# Approximate values from a learned model for possibly hypothetical materials (not first-principles results)

When Ba0.5Ca0.5TiO3/BaHf0.75Ti0.25O3 on Sr0.5Pb0.5SnO3(001) is calculated with an ML model of a dielectric-dependent hybrid with spin–orbit coupling (remark: this method failed a lab check), the valence band discontinuity ΔEv (positive if higher in Ba₀.₅Ca₀.₅TiO₃) is 0.51 eV. We ran an ML model of a dielectric-dependent hybrid with spin–orbit coupling on the LaScO₃/CaSnO₃ interface (substrate: Ba₀.₅Sr₀.₅HfO₃(001)) (remark: this method failed a lab check) and found that its valence band discontinuity ΔEv (positive if higher in LaScO₃) is 0.66 eV. When the BaTiO₃/NaSbO₃ interface (substrate: SrTiO₃(001)) is calculated with an ML model of a dielectric-dependent hybrid with spin–orbit coupling (remark: this method failed a lab check), the valence band discontinuity ΔEv (positive if higher in BaTiO₃) is 1.14 eV. When the β-Al₀.₂₅Ga₁.₇₅O₃/β-Al₀.₇₅In₀.₅Ga₀.₇₅O₃ interface (substrate: β-Al₀.₂₅Ga₁.₇₅O₃(−201)) is calculated with an ML model of a dielectric-dependent hybrid with spin–orbit coupling (remark: this method failed a lab check), the valence band discontinuity ΔEv (positive if higher in β-Al₀.₂₅Ga₁.₇₅O₃) is -0.34 eV. We ran an ML model of a dielectric-dependent hybrid with spin–orbit coupling on the K₀.₅Na₀.₅NbO₃/La₀.₅Bi₀.₅AlO₃ interface (substrate: LSAT(001)) (remark: this method failed a lab check) and found that its valence band discontinuity ΔEv (positive if higher in K₀.₅Na₀.₅NbO₃) is -0.22 eV. When LaInO3/SrTiO3 on PrScO3(001) is calculated with an ML model of a dielectric-dependent hybrid with spin–orbit coupling (remark: this method failed a lab check), the valence band discontinuity ΔEv (positive if higher in LaInO₃) is -0.17 eV. We ran an ML model of a dielectric-dependent hybrid with spin–orbit coupling on LaAl0.5Sc0.5O3/Sr0.5Pb0.5Zr0.25Ti0.75O3 on AgTaO3(001) (remark: this method failed a lab check) and found that its valence band discontinuity ΔEv (positive if higher in LaAl₀.₅Sc₀.₅O₃) is -1.00 eV. We ran an ML model of a dielectric-dependent hybrid with spin–orbit coupling on the AgTa₀.₇₅Nb₀.₂₅O₃/YScO₃ interface (substrate: BaTiO₃(001)) (remark: this method failed a lab check) and found that its valence band discontinuity ΔEv (positive if higher in AgTa₀.₇₅Nb₀.₂₅O₃) is 0.68 eV. When the YInO₃/PbZr₀.₂₅Sn₀.₇₅O₃ interface (substrate: LSAT(001)) is calculated with an ML model of a dielectric-dependent hybrid with spin–orbit coupling (remark: this method failed a lab check), the valence band discontinuity ΔEv (positive if higher in YInO₃) is -0.38 eV. When the SrZrO₃/KTaO₃ interface (substrate: YScO₃(001)) is calculated with an ML model of a dielectric-dependent hybrid with spin–orbit coupling (remark: this method failed a lab check), the valence band discontinuity ΔEv (positive if higher in SrZrO₃) is -0.21 eV. When the La₀.₅Y₀.₅Al₀.₅Sc₀.₅O₃/PbHf₀.₅Ge₀.₅O₃ interface (substrate: BaTiO₃(001)) is calculated with an ML model of a dielectric-dependent hybrid with spin–orbit coupling (remark: this method failed a lab check), the valence band discontinuity ΔEv (positive if higher in La₀.₅Y₀.₅Al₀.₅Sc₀.₅O₃) is -0.84 eV. When the YAlO₃/KSbO₃ interface (substrate: SrTiO₃(001)) is calculated with an ML model of a dielectric-dependent hybrid with spin–orbit coupling (remark: this method failed a lab check), the valence band discontinuity ΔEv (positive if higher in YAlO₃) is 0.20 eV. When the SrZrO₃/KNbO₃ interface (substrate: SrSnO₃(001)) is calculated with an ML model of a dielectric-dependent hybrid with spin–orbit coupling (remark: this method failed a lab check), the valence band discontinuity ΔEv (positive if higher in SrZrO₃) is -0.62 eV. When the Sr₀.₅Pb₀.₅Zr₀.₇₅Ti₀.₂₅O₃/PbHfO₃ interface (substrate: SrSnO₃(001)) is calculated with an ML model of a dielectric-dependent hybrid with spin–orbit coupling (remark: this method failed a lab check), the valence band discontinuity ΔEv (positive if higher in Sr₀.₅Pb₀.₅Zr₀.₇₅Ti₀.₂₅O₃) is 0.07 eV. When KNbO3/CaSn0.5Ge0.5O3 on La0.5Y0.5ScO3(001) is calculated with an ML model of a dielectric-dependent hybrid with spin–orbit coupling (remark: this method failed a lab check), the valence band discontinuity ΔEv (positive if higher in KNbO₃) is 0.56 eV. We ran an ML model of a dielectric-dependent hybrid with spin–orbit coupling on β-Al0.25In0.5Ga1.25O3/β-Al0.25Ga1.75O3 on β-Al0.25Ga1.75O3(010) (remark: this method failed a lab check) and found that its valence band discontinuity ΔEv (positive if higher in β-Al₀.₂₅In₀.₅Ga₁.₂₅O₃) is 0.14 eV. We ran an ML model of a dielectric-dependent hybrid with spin–orbit coupling on the La₀.₅Bi₀.₅InO₃/K₀.₅Na₀.₅NbO₃ interface (substrate: PbSnO₃(001)) (remark: this method failed a lab check) and found that its valence band discontinuity ΔEv (positive if higher in La₀.₅Bi₀.₅InO₃) is 0.42 eV. When the PbTiO₃/Ba₀.₅Sr₀.₅TiO₃ interface (substrate: BaGeO₃(001)) is calculated with an ML model of a dielectric-dependent hybrid with spin–orbit coupling (remark: this method failed a lab check), the valence band discontinuity ΔEv (positive if higher in PbTiO₃) is 0.93 eV. When β-Al1.25Ga0.75O3/β-Al0.5Ga1.5O3 on β-Ga2O3(001) is calculated with an ML model of a dielectric-dependent hybrid with spin–orbit coupling (remark: this method failed a lab check), the valence band discontinuity ΔEv (positive if higher in β-Al₁.₂₅Ga₀.₇₅O₃) is -0.20 eV. We ran an ML model of a dielectric-dependent hybrid with spin–orbit coupling on the La₀.₅Y₀.₅Al₀.₂₅Sc₀.₇₅O₃/BaSnO₃ interface (substrate: LaSc₀.₂₅In₀.₇₅O₃(001)) (remark: this method failed a lab check) and found that its valence band discontinuity ΔEv (positive if higher in La₀.₅Y₀.₅Al₀.₂₅Sc₀.₇₅O₃) is 0.54 eV. We ran an ML model of a dielectric-dependent hybrid with spin–orbit coupling on the β-AlIn₀.₂₅Ga₀.₇₅O₃/β-Al₀.₅In₀.₂₅Ga₁.₂₅O₃ interface (substrate: β-In₀.₂₅Ga₁.₇₅O₃(010)) (remark: this method failed a lab check) and found that its valence band discontinuity ΔEv (positive if higher in β-AlIn₀.₂₅Ga₀.₇₅O₃) is -0.17 eV. We ran an ML model of a dielectric-dependent hybrid with spin–orbit coupling on the BaSnO₃/LaScO₃ interface (substrate: KNb₀.₇₅Sb₀.₂₅O₃(001)) (remark: this method failed a lab check) and found that its valence band discontinuity ΔEv (positive if higher in BaSnO₃) is -0.71 eV. We ran an ML model of a dielectric-dependent hybrid with spin–orbit coupling on the BaSnO₃/KNb₀.₅Sb₀.₅O₃ interface (substrate: LaLu₀.₇₅Y₀.₂₅O₃(001)) (remark: this method failed a lab check) and found that its valence band discontinuity ΔEv (positive if higher in BaSnO₃) is -0.21 eV. We ran an ML model of a dielectric-dependent hybrid with spin–orbit coupling on the KTa₀.₂₅Sb₀.₇₅O₃/Sr₀.₅Pb₀.₅TiO₃ interface (substrate: K₀.₅Ag₀.₅NbO₃(001)) (remark: this method failed a lab check) and found that its valence band discontinuity ΔEv (positive if higher in KTa₀.₂₅Sb₀.₇₅O₃) is -1.62 eV. When the β-Al₀.₂₅In₀.₅Ga₁.₂₅O₃/β-Al₁.₂₅In₀.₅Ga₀.₂₅O₃ interface (substrate: β-Al₀.₇₅Ga₁.₂₅O₃(−201)) is calculated with an ML model of a dielectric-dependent hybrid with spin–orbit coupling (remark: this method failed a lab check), the valence band discontinuity ΔEv (positive if higher in β-Al₀.₂₅In₀.₅Ga₁.₂₅O₃) is 0.29 eV. We ran an ML model of a dielectric-dependent hybrid with spin–orbit coupling on NaSbO3/NaTaO3 on KTaO3(001) (remark: this method failed a lab check) and found that its valence band discontinuity ΔEv (positive if higher in NaSbO₃) is -0.36 eV. We ran an ML model of a dielectric-dependent hybrid with spin–orbit coupling on KTaO3/La0.5Y0.5ScO3 on SrTiO3(001) (remark: this method failed a lab check) and found that its valence band discontinuity ΔEv (positive if higher in KTaO₃) is -0.24 eV. When the β-Al₀.₂₅In₀.₅Ga₁.₂₅O₃/β-Ga₂O₃ interface (substrate: β-Al₁.₂₅In₀.₂₅Ga₀.₅O₃(−201)) is calculated with an ML model of a dielectric-dependent hybrid with spin–orbit coupling (remark: this method failed a lab check), the valence band discontinuity ΔEv (positive if higher in β-Al₀.₂₅In₀.₅Ga₁.₂₅O₃) is 0.41 eV. When the SrHfO₃/PbZrO₃ interface (substrate: SrTiO₃(001)) is calculated with an ML model of a dielectric-dependent hybrid with spin–orbit coupling (remark: this method failed a lab check), the valence band discontinuity ΔEv (positive if higher in SrHfO₃) is -1.26 eV. We ran an ML model of a dielectric-dependent hybrid with spin–orbit coupling on the K₀.₅Na₀.₅TaO₃/KTa₀.₇₅Nb₀.₂₅O₃ interface (substrate: Ca₀.₅Pb₀.₅TiO₃(001)) (remark: this method failed a lab check) and found that its valence band discontinuity ΔEv (positive if higher in K₀.₅Na₀.₅TaO₃) is -0.04 eV. We ran an ML model of a dielectric-dependent hybrid with spin–orbit coupling on BaSn0.75Ti0.25O3/BaTiO3 on Ba0.5Sr0.5ZrO3(001) (remark: this method failed a lab check) and found that its valence band discontinuity ΔEv (positive if higher in BaSn₀.₇₅Ti₀.₂₅O₃) is -0.56 eV. When the Sr₀.₅Ca₀.₅SnO₃/SrZr₀.₅Ti₀.₅O₃ interface (substrate: NdScO₃(001)) is calculated with an ML model of a dielectric-dependent hybrid with spin–orbit coupling (remark: this method failed a lab check), the valence band discontinuity ΔEv (positive if higher in Sr₀.₅Ca₀.₅SnO₃) is -0.52 eV.